Rough figures, taken from calculations and perturbed at random.

[approximate hybrid DFT (HSE06)] The migration barrier (within the (1 -1 -1) plane) for Sbᵢ diffusion in ordered zinc-blende SiGe (F4̄3m, -1 charge state) is about 0.99 eV.
For Al migration by the interstitial mechanism in In2O3 (Ia-3, bixbyite, charge +3), the migration barrier (in all three dimensions) at the approximate hybrid DFT (HSE06) level of theory is 1.6 eV.
Note on Liᵢ diffusion in cuprite red copper oxide (Pn3̄m, +1 charge state): migration barrier (in all three dimensions) with approximate DFT (r2SCAN) is 0.48 eV.
For the migration barrier (in all three dimensions) of F migration by the vacancy mechanism in HfSiO4 (I41/amd, zircon-type, on O's site, paired with a vacancy of O, charge +1), approximate DFT (r2SCAN) yields 4.18 eV.
For Bᵢ diffusion in zircon-type hafnium(IV) silicate (I4₁/amd, -1 charge state), approximate hybrid DFT (HSE06) gives the migration barrier (along [0 1 0]) as about 1.18 eV.
Applied to S migration by the vacancy mechanism in Al2O3 (R-3c, corundum, on O's site, paired with a vacancy of O, charge +2), approximate hybrid DFT (HSE06) gives the migration barrier (in all three dimensions) as about 2.5 eV.
The approximate hybrid DFT (HSE06) functional places the migration barrier (in all three dimensions) for migration of the S_O–V_O pair in zircon-type ZrSiO₄ (I4₁/amd, neutral) (remark: At the highest saddle the closed shell isn't the lowest electronic state) at 3.94 eV.
We report the approximate hybrid DFT (HSE06) migration barrier (in all three dimensions) for Bᵢ diffusion in bixbyite scandium sesquioxide (Ia3̄, +3 charge state) as about 2.5 eV.
Our approximate hybrid DFT (HSE06) estimate of the migration barrier (within the (1 0 0) plane) for Nᵢ diffusion in monoclinic zirconium(IV) oxide (P2₁/c, -3 charge state) (remark: The r2SCAN search in 96 sites also met a path whose top is at only about 1.2 eV) is 2.54 eV.
